{"formula": "Al3In3Cu6Pt2Au4", "sg": "P-62m", "xc": "ML-r²SCAN", "K/μ": 3.8}
{"formula": "hexagonal SnCdSr", "sg": "P6_3mc", "xc": "ML-r²SCAN", "K/μ": 1.4}
{"formula": "tetragonal Sn4Au4Nb3", "sg": "I-42m", "xc": "ML-r²SCAN", "K/μ": 3.1}
{"formula": "monoclinic Ti8Sn4BOsN2", "sg": "Pm", "xc": "ML-r²SCAN", "K/μ": 1.9}
{"formula": "tetragonal TaLuSi2O8", "sg": "I-4m2", "xc": "ML-r²SCAN", "K/μ": 2.1}
{"formula": "tetragonal RhTiMg", "sg": "P4/nmm", "xc": "ML-r²SCAN", "K/μ": 1.6}
{"formula": "tetragonal W4Ta3Ti", "sg": "P4/mmm", "xc": "ML-r²SCAN", "K/μ": 4.1}
{"formula": "tetragonal AgCu2O2F2", "sg": "I4/mmm", "xc": "ML-r²SCAN", "K/μ": 4.7}
{"formula": "hexagonal W6Ru4Mo3Ag2", "sg": "P6_3/m", "xc": "ML-r²SCAN", "K/μ": 2.5}
{"formula": "C12F32O22Yb2", "sg": "P-1", "xc": "ML-r²SCAN+rVV10", "K/μ": 2.1}
{"formula": "Ba5InCuAuN2", "sg": "Cm", "xc": "ML-r²SCAN+rVV10", "K/μ": 2.6}
{"formula": "tetragonal PtMg3La2P4", "sg": "P-4m2", "xc": "ML-r²SCAN", "K/μ": 2.2}
{"formula": "tetragonal NiCrSrP2", "sg": "I-4m2", "xc": "ML-r²SCAN", "K/μ": 1.7}
{"formula": "tetragonal PtNa2", "sg": "I4/mcm", "xc": "ML-r²SCAN", "K/μ": 2.1}
{"formula": "GaNi3Pd4Rh4", "sg": "R-3m", "xc": "ML-r²SCAN", "K/μ": 2.5}
{"formula": "trigonal TiCuS2", "sg": "P3m1", "xc": "ML-r²SCAN", "K/μ": 2.2}